Estimates, from a fitted model

# ML-estimated thermal conductivity [W/(m K)]; ML-estimated coefficient of thermal expansion [10⁻⁶/K]; ML-estimated formation enthalpy [eV/at.]; ML-estimated Debye characteristic temperature [kelvin]
O₈RhSbSr₄ = 1.4 11.3 -2.5 426
BaHLi₃S₃ = 1.8 21.2 -1.5 328
La₄MgO₇ = 2.7 12.1 -3.6 406
Er₂Ge₆O₂₁Sc₂Yb₂ = 3.6 3.9 -2.9 462
AsNiPd = 11 14.6 -0.37 240
SrAg₀.₀₂Cu₁.₉₈Sb₂ = 21 18.1 -0.51 231
Cl₉CsFe₂K₂ = 1.0 29.7 -1.6 173
Ca₃.₆₁Sm₀.₃₉Bi₃ (No. 220) = 0.76 17.5 -1.0 189
OZn₂Zr₄ = 6.1 10.2 -1.1 317
Ag₄SSe = 0.28 19.7 -0.13 154
SrSnP2 = 2.9 10.1 -0.67 268
GeTi = 7.8 11.1 -0.68 473
Hf₃ISe₄ = 3.2 13.5 -1.4 193
BiKZn = 2.1 25.8 -0.36 171
InO₆Sm₃ = 4.1 9.2 -3.3 378
AlTe₃Ti (No. 148) = 1.0 14.0 -0.73 196
CuI₀.₃Ge₀.₇ = 17 18.6 -0.09 223
IInO = 2.8 16.9 -1.3 177
Al₀.₅Co₁.₅W = 19 8.4 -0.17 387
Rb₈Sn₄₄ = 9 18.9 -0.17 166
LaBaSO = 18 13.3 -2.8 253
Ge2AlHO6 = 5.4 5.8 -2.2 509
Cu3S4Cl = 1.5 12.9 -0.35 274
half-Heusler PtSnZr = 10 8.2 -1.1 320
As₁₂Fe₄Li = 3.3 12.3 -0.26 412
Na1.25Bi7.25Pb3.44Sn0.06Se15 = 0.63 17.5 -0.43 168
SrZnCu2S4 = 1.2 12.8 -0.9 295
Zn₀.₆Mn₀.₄S (No. 216) = 4.3 6.9 -1.0 302
RhN (rhodium mononitride) = 51 6.3 0.08 457
Cd2Sn2As3P = 3.1 5.9 -0.16 232
SeSnV = 2.1 14.6 -0.54 254
B₂F₉Na₃ = 2.3 29.2 -3.2 294